Learned estimates of DFT results for materials that may not exist (not simulated directly):

Q: What does ML-r2SCAN+rVV10 with HSE06 band edges give for the NiAl(110)/La2Hf2O7(110) contact (remark: this method failed a lab check)?
A: The electron barrier is 2.3 eV.